Output of a DFT surrogate for possibly hypothetical materials:

crystal, space group, functional, unscreened plasma energy of free electrons [eV]
Ba-Ga-Al compound Ba2Ga3Al5, "P-4m2, tetragonal", ML-DFT-r2SCAN, 3.73
Au-Zn-Rh compound Au3Zn2Rh2, "C2/m, monoclinic", ML-DFT-r2SCAN, 4.67